For ZrSrSe3, the room-temperature ML-estimated thermal conductivity is 0.66 W/(m K).